Properties predicted by machine learning for materials that may not exist (not first-principles results):

BaCaSbH (R3m) was studied in ML-r2SCAN meta-GGA, where its hole DOS mass m$_{dh}$ equals 1.89 m_0.
Within ML-r²SCAN+rVV10, Cs$_2$PdF$_2$Br$_4$ (I4/mmm) is found to have a hole DOS mass m$_{dh}$ of 3.25 m_0.
V6O5F7 (Immm) was studied in ML-r²SCAN+U, where its hole DOS mass m$_{dh}$ equals 6.7 m_0.
Within ML-r²SCAN+U, CaFeSe$_2$O$_8$ (C2/m) is found to have a hole DOS mass m$_{dh}$ of 14.8 m_0.
BaBe3V4Si6O22 (I-4) was studied in ML-r2SCAN meta-GGA, where its hole DOS mass m$_{dh}$ equals 13.9 m_0.
Within ML-r²SCAN+rVV10, Ca3GaSb3 (P63/m) is found to have a hole DOS mass m$_{dh}$ of 0.63 m_0.
Within ML-r2SCAN meta-GGA, KBSe$_2$ (I$\bar{4}$2d) is found to have a hole DOS mass m$_{dh}$ of 0.92 m_0.
Within ML-r²SCAN+U, HAl$_3$O$_8$ (P3$_1$21) is found to have a hole DOS mass m$_{dh}$ of 8.0 m_0.
Within ML-r²SCAN+rVV10, Pb$_3$F$_8$ (P2$_1$/c) is found to have a hole DOS mass m$_{dh}$ of 8.9 m_0.
Within ML-r2SCAN meta-GGA, TlAgOsF6 (P4/mcc) is found to have a hole DOS mass m$_{dh}$ of 12.8 m_0.
SrCuLuTe2Se (Cm) was studied in ML-r²SCAN+rVV10, where its hole DOS mass m$_{dh}$ equals 0.60 m_0.
RbCuUS$_3$ (Cmcm) was studied in ML-r²SCAN+rVV10, where its hole DOS mass m$_{dh}$ equals 6.0 m_0.